bilayer GaTe4I
functional: ML-r²SCAN+rVV10
remark: this method failed a lab check
work of separation: 0.269 J/m²

Sr2MgTi2P6O22 in P-421m
functional: ML-GW (G0W0@r²SCAN)
predicted band gap: 5.97 eV